The standard ML-estimated Young modulus of AgHf2 is 135 gigapascals.

- VY: ML-estimated modulus of elasticity ~ 51 gigapascals

The accepted ML-estimated Young modulus of SrCo5 is 119 GPa.